Estimated by a model fitted to DFT

formula  symmetry  case  theory  remark  result
hcp Ru  P63/mmc  diffusion of the H_Ru-V_Ru complex  ML-DFT-r2SCAN  -  migration barrier 1.19 eV
monoclinic HfO2  -  La-Si pair (La_Hf–Si_O)  ML-predicted DFT-HSE06  shallow levels aren't counted  trap level Et − Ev (−/2−) 3.78 eV
β-Ga2O3  C2/m  Pd_i migration, triply positive  ML-estimated DFT-r2SCAN  -  migration barrier 0.92 eV
cubic ZnSe  -  Na-O pair (Na_Zn–O_i)  ML-predicted DFT-HSE06  -  binding energy Eb (energy cost of separating the pair) for EF = Ev + Eg/2 0.34 eV